Estimates, from a fitted model

Columns: ML-estimated mean atomic volume [Å³ per atom]; ML-estimated Young's modulus [gigapascals]
Ba1 Cs3 O14 P4 Tb1 | 17.66 54
Hf2Ga5 | 17.36 175
C6 Co1 Cs2 Mn1 N6 | 18.02 48.1
RbWS3F | 24.9 22.9
Ho6 Ir23 | 16.92 236
RuIn2 | 18.75 160
B3 Ca3 Ho1 O9 | 12.08 117
Bi1 Li1 P1 | 22.0 45.5
As1 In4 P3 | 25.9 82
Ag3 Mo2 | 16.46 151
Na1 Sc3 Te5 | 28.9 51
Eu1 Ga1 Mg1 | 26.1 63
C1 Cd1 Cl1 K1 O3 | 16.45 52
CrGa<sub>0.95</sub>Al<sub>0.05</sub> (R-3m, #166) | 13.88 166
Ca1 F1 O4 Sb1 Zn1 | 12.42 129
Tl<sub>2</sub>SeO<sub>3</sub> (thallous selenite) | 19.79 24.8
Al1 Na1 O8 S2 | 11.58 80
InH5C1.25Hf3.75Br3N | 16.14 66
Rb3 Se4 Ta1 | 35.9 16.3
Ba2 O2 Sb2 Se3 | 26.2 48.8
P-1 BaY2Si2Se7F2 | 24.5 55
H<sub>5</sub>SnC<sub>2</sub>SIN<sub>6</sub> | 14.38 18.9
Ba1 Cd2 O7 Si2 | 13.84 97
NaHo2Ag3Se5 | 23.9 58
Ce2 La1 Na2 O7 | 14.93 121
W<sub>0.03</sub>V<sub>0.97</sub> | 13.86 106
Co1 F6 Na1 | 12.72 32.5
Mg<sub>0.72</sub>Sn<sub>0.28</sub>O | 12.31 152
DyTlSe2 | 28.5 60
C12 Ni2 O24 Rb5 Tb1 | 14.48 47.6
Au3 Ca1 In2 | 21.0 69
Rh8Si9Tb26 | 23.7 89